Predictions of a model fitted to DFT for real and hypothetical materials.

According to ML-r2SCAN with HSE06 band edges, Nb substituting for Ti (NbTi) in barium dititanate in C2, monoclinic (remark: further charges may be stable) has an E(1+/0) - E$_{VBM}$ of 3.4 eV. At the ML-r2SCAN meta-GGA level, the Mo host with Co solute at T = 650 K shows a Gibbs energy of GB segregation of -1.0 eV. At the ML-r2SCAN+U level, V2In8Cu2Br9O9 in P-3c1 shows a hole mass of 11 m0. At the ML-r2SCAN meta-GGA level, the Au$_5$Si$_2$Bi$_2$(100) surface in P$\bar{1}$, triclinic shows an electron work function of 4.4 eV. At the ML-r2SCAN with HSE06 band edges level, LaPt$_5$ in contact with AlGaN$_2$(000$\bar{1}$) (remark: this method failed a lab check) shows a Φ$_{Bn}$ of 3.0 eV. At the ML-HSE06 hybrid DFT level, a-S$_{0.73}$Si$_{0.27}$ (remark: a learned potential made the glass) shows a predicted band gap excluding tail states of 3.8 eV. According to ML-r2SCAN+rVV10, the ScTeCl homobilayer (remark: this method failed a lab check) has a W$_{sep}$ of 0.22 J/m2. At the ML-r2SCAN+rVV10 with HSE06 band edges level, the Bi(01$\bar{1}$2)/1L-SnS junction (remark: this method failed a lab check) shows a Φ$_{Bn}$ of 1.0 eV. At the ML-r2SCAN+rVV10 with HSE06 band edges level, rhombohedral CaCN$_2$(01$\bar{1}$2) on a hexagonal MoTe$_2$(0001) substrate shows a ΔE$_v$ (CaCN$_2$ relative to MoTe$_2$) of -0.5 eV. According to ML-r2SCAN with HSE06 band edges, a Si vacancy (VSi) in scandium disilicate in C2/m, monoclinic (at the chemical potential limit most favorable to the defect) (remark: further charges may be stable) has a defect formation enthalpy with the Fermi energy at midgap of 6.3 eV. At the ML-HSE06 hybrid DFT level, the H interstitial (H$_\text{i}$) in cesium telluride Cs$_2$Te$_3$ in Cmc2$_1$, orthorhombic (remark: further charges may be stable) shows an E(1+/0) - E$_{VBM}$ of 0.8 eV. At the ML-r2SCAN meta-GGA level, the strontium calcium bismuth oxide Sr$_3$CaBi$_6$O$_{13}$ in P1, triclinic shows a ΔH$_f$ of -1.9 eV per atom. At the ML-HSE06 hybrid DFT level, Ca$_4$AsPO in I4mm, tetragonal shows an ε$_∞$ of 6.5. At the ML-r2SCAN+rVV10 with HSE06 band edges level, tetragonal BiOCl(001) on a rhombohedral Sb$_2$Te$_3$(0001) substrate shows a ΔE$_v$ (BiOCl relative to Sb$_2$Te$_3$) of -3.4 eV. At the ML-r2SCAN meta-GGA level, a dilute S solute in Cr in Im-3m shows a heat of solution with respect to the pure elemental solute of 1.3 eV. According to ML-r2SCAN+rVV10, Nb$_2$Te$_3$AsCl$_4$ in P1, triclinic has a G of 13 GPa.